# Predictions of a model fitted to DFT for known or invented materials

We ran ML-r²SCAN on orthorhombic Na2O (sodium oxide) (space group Pnma, No. 62) and found that its hole mass (along c) is 5.4 m_e. When orthorhombic Bi(SO4)F (space group Pnma, No. 62) is calculated with ML-r²SCAN, the hole mass (along c) is 3.2 m_e. When trigonal Na2Nb2SeS3 (space group P3m1, No. 156) is calculated with ML-r²SCAN, the hole mass (along c) is 0.73 m_e. We ran ML-r2SCAN+rVV10 on monoclinic CeBr2Cl6 (space group C2/c, No. 15) and found that its hole mass (along c) is 3.0 m_e. We ran ML-r2SCAN+U on RbPaVO4 (space group Imma) and found that its hole mass (along c) is 17.4 m_e. We ran ML-r²SCAN on tetragonal CsHg4P3 (cesium mercury phosphide) (space group P4/mmm, No. 123) and found that its hole mass (along c) is 1.54 m_e. When tetragonal Rb3BiBr6 (rubidium bismuth bromide) (space group P4_2/m, No. 84) is calculated with ML-r2SCAN+rVV10, the hole mass (along c) is 3.7 m_e. When monoclinic LiAgHF (space group C2/c, No. 15) is calculated with ML-r²SCAN, the hole mass (along c) is 1.45 m_e. We ran ML-r²SCAN on orthorhombic CaAlF5 (calcium aluminum fluoride) (space group P2_12_12_1, No. 19) and found that its hole mass (along c) is 19.0 m_e. When rhombohedral C6H12PN3O (space group R3m, No. 160) is calculated with ML-r2SCAN+rVV10, the hole mass (along c) is 5.6 m_e. When orthorhombic SrMgF4 (strontium magnesium fluoride) (space group Cmc2_1, No. 36) is calculated with ML-r2SCAN+rVV10, the hole mass (along c) is 11.3 m_e. We ran ML-r²SCAN on orthorhombic Cs2RbSiF7 (space group Cmmm, No. 65) and found that its hole mass (along c) is 10.0 m_e. When rhombohedral Li4ScRh3O8 (lithium scandium rhodium oxide) (space group R-3m, No. 166) is calculated with ML-r²SCAN, the hole mass (along c) is 4.3 m_e. We ran ML-r²SCAN on Li2BaP2 (space group C2221) and found that its hole mass (along c) is 0.54 m_e. We ran ML-r2SCAN+rVV10 on orthorhombic Ba2TlInTe5 (barium thallium indium telluride) (space group Cmc2_1, No. 36) and found that its hole mass (along c) is 1.16 m_e. When tetragonal MgSbVO6 (space group P4_2nm, No. 102) is calculated with ML-r²SCAN, the hole mass (along c) is 2.33 m_e. We ran ML-r2SCAN+rVV10 on trigonal Ca2TeO (space group P3m1, No. 156) and found that its hole mass (along c) is 2.83 m_e. When monoclinic V2O4(OH) (space group C2/m, No. 12) is calculated with ML-r2SCAN+U, the hole mass (along c) is 2.44 m_e. When Li2CaSnO4 (space group I-42m) is calculated with ML-r²SCAN, the hole mass (along c) is 2.38 m_e. We ran ML-r2SCAN+rVV10 on BaSrLa4Te8 (space group Pnma) and found that its hole mass (along c) is 1.27 m_e. When tetragonal BaSr2TiO5 (barium strontium titanium oxide) (space group P4/ncc, No. 130) is calculated with ML-r²SCAN, the hole mass (along c) is 4.8 m_e. When triclinic C13H17N7O (space group P-1, No. 2) is calculated with ML-r2SCAN+rVV10, the hole mass (along c) is 5.0 m_e. When tetragonal Ca5Au2O8 (calcium gold oxide) (space group I4/mmm, No. 139) is calculated with ML-r²SCAN, the hole mass (along c) is 3.4 m_e. We ran ML-r²SCAN on orthorhombic CsTlP2S6 (space group Pmmn, No. 59) and found that its hole mass (along c) is 3.4 m_e. We ran ML-r²SCAN on orthorhombic K2BeH4 (potassium beryllium hydride) (space group Pnma, No. 62) and found that its hole mass (along c) is 4.8 m_e. We ran ML-r2SCAN+rVV10 on AgAlBr4 (space group P-42c) and found that its hole mass (along c) is 3.2 m_e. We ran ML-r2SCAN+rVV10 on orthorhombic La2ZrSe5 (lanthanum zirconium selenide) (space group Pnma, No. 62) and found that its hole mass (along c) is 0.61 m_e. When orthorhombic La2MgCdAg2Te6 (space group Pnma, No. 62) is calculated with ML-r2SCAN+rVV10, the hole mass (along c) is 1.17 m_e. When K3InV2O8 (space group P-3m1) is calculated with ML-r²SCAN, the hole mass (along c) is 4.2 m_e. We ran ML-r²SCAN on orthorhombic Bi2BeTiO6 (bismuth beryllium titanium oxide) (space group Amm2, No. 38) and found that its hole mass (along c) is 2.13 m_e. When orthorhombic CdV2O(AsO4)2 (space group Pnma, No. 62) is calculated with ML-r2SCAN+U, the hole mass (along c) is 8.9 m_e. We ran ML-r²SCAN on monoclinic KPaF6 (potassium protactinium fluoride) (space group P2_1/c, No. 14) and found that its hole mass (along c) is 6.3 m_e.